Estimated by a model fitted to DFT

Fm-3m KF(100) on R-3m KLaS2(0001) by ML-r2SCAN+rVV10 => work of separation 0.27 J/m²
monoclinic Bi$_{2}$In$_{4}$S$_{9}$(100) deposited on thortveitite-type In$_{2}$Si$_{2}$O$_{7}$(110) by ML-r2SCAN+rVV10 => work of separation 0.48 J/m²
rutile RuO$_{2}$(100) deposited on tetragonal CuAl$_{2}$(211) by ML-r2SCAN+rVV10 => work of separation 3.75 J/m²
perovskite LaRhO$_{3}$(100) deposited on tetragonal Ga$_{2}$AsP(112) [zincblende (110)] by ML-r2SCAN+rVV10 => work of separation 1.93 J/m²
I41/amd Mg2NF(001) on Fm-3m CaS(100) by ML-r2SCAN+rVV10 => work of separation 1 J/m²
orthorhombic Nb$_{2}$C(100) deposited on tetragonal Ta$_{3}$B$_{2}$(100) by ML-r2SCAN+rVV10 => work of separation 4.74 J/m²
P42/mnm Ti2N(210) on Immm Ti3B4(001) by ML-r2SCAN+rVV10 => work of separation 3.23 J/m²
P6/mmm TaB2(10-11) on P63/mmc Nd(0001) by ML-r2SCAN+rVV10 => work of separation 2.89 J/m²
Pnnm InS(101) on I-42d AgAlSe2(103) by ML-r2SCAN+rVV10 => work of separation 0.43 J/m²
P63/mmc Be(0001) on Pnnm RuAs2(010) by ML-r2SCAN+rVV10 (remark: this method failed a lab check: work of separation) => work of separation 2.16 J/m²
P63/mmc InSe(0001) on I4/mmm Ba2SnO4(001) by ML-r2SCAN+rVV10 => work of separation 0.32 J/m²
hexagonal YB$_{2}$(11$\bar{2}$0) deposited on cubic ZrMo$_{2}$(100) by ML-r2SCAN+rVV10 => work of separation 3.82 J/m²
P63/mmc LiO(10-12) on F-43m HoNiSb(110) by ML-r2SCAN+rVV10 => work of separation 3.31 J/m²
Pd(001) on top of Ti-terminated Ti$_{3}$SiC$_{2}$(0001) by ML-r2SCAN+rVV10 (remark: this method has passed no lab check, and failed one on pairs that react) => work of separation 5.82 J/m²
γ′-Cu$_{3}$Al(100) deposited on cubic Rb$_{2}$Te(111) by ML-r2SCAN+rVV10 (remark: this method failed a lab check: work of separation) => work of separation 0.46 J/m²
hexagonal ScB$_{2}$(11$\bar{2}$0) deposited on cubic LuRh$_{2}$(100) by ML-r2SCAN+rVV10 => work of separation 4.37 J/m²